ML-r2SCAN+rVV10 predicts that Fe(110)/YF3(111) (remark: this method failed a lab check) has a work of adhesion (capped at twice the metal surface energy) of 0.81 J/m².
ML-r2SCAN and r2SCAN+rVV10 gives orthorhombic CuYMgTe2Se [#63] an electronic polarisability of 25.8 Å³ per formula unit.
ML-r2SCAN+rVV10 predicts that amorphous Si64Zr22Mg14 oxide (remark: a learned potential made the glass) has a mean cationic coordination number ⟨CN⟩ of 4.51.
ML-r2SCAN with HSE06 band edges predicts that O on F's site in Na6CdF8 [Fm-3m] (in the growth that favours it most) (remark: further charges may be stable) has a formation energy (charge -1, Fermi level at VBM) of 5.86 eV.
ML-r2SCAN+rVV10 predicts that FrNaH2 [R-3m] has an effective hole mass for density of states calculations of 1.98 m₀.
ML-r2SCAN+U shifted to the HSE06 gap predicts that CsK5ZnFeO5 [Cm] has a long-wavelength birefringence of 0.046.
ML-r2SCAN with spin–orbit coupling gives triclinic C6H18Cl4N2Pd [#2] a SOC-induced valence-band spin splitting of 0.00 meV.
ML-r2SCAN+rVV10 gives R-3 MgTiO3(0001) on C2/m Ni3Sn4(100) a shortest interatomic distance across the interface of 1.99 angstrom.